MgCd5Ti12O30 [Pm] by ML-r²SCAN -> tensile modulus 148 GPa
S5Cu2Ga [Pbam] by ML-r²SCAN -> tensile modulus 60 GPa
Fe3Cu3Ga2 [P4/mmm, #123] by ML-r²SCAN -> tensile modulus 140 GPa
Sc5ZnS4 [I4/m, #87] by ML-r2SCAN+rVV10 -> tensile modulus 157 GPa
Be4Y6O12S [P63mc] by ML-r²SCAN -> tensile modulus 185 GPa
SrGa2GeSiO8 [P-1, #2] by ML-r²SCAN -> tensile modulus 85 GPa
MgMo4Ir5 [P4/mmm] by ML-r²SCAN -> tensile modulus 404 GPa
YZr3Be2Si4B2 [P-62m] by ML-r²SCAN -> tensile modulus 291 GPa
Ta6MnFe8Pt [Cmmm, #65] by ML-r²SCAN -> tensile modulus 228 GPa
LuCo3ZnB [P6/mmm, #191] by ML-r²SCAN -> tensile modulus 179 GPa
HfGe2O6 [C2/c] by ML-r²SCAN -> tensile modulus 121 GPa
Y4C3 [R-3m, #166] by ML-GGA-PBEsol -> tensile modulus 92 GPa